monolayer Sb2Te3 on Ag(111) was studied in ML-r2SCAN+rVV10 with HSE06 band edges (remark: this method failed a lab check), where its Schottky barrier to the conduction band equals -0.32 eV.

CoSi2(111)/single-layer SnSe was studied in ML-r2SCAN+rVV10 with HSE06 band edges (remark: this method failed a lab check), where its Schottky barrier to the conduction band equals 1.02 eV.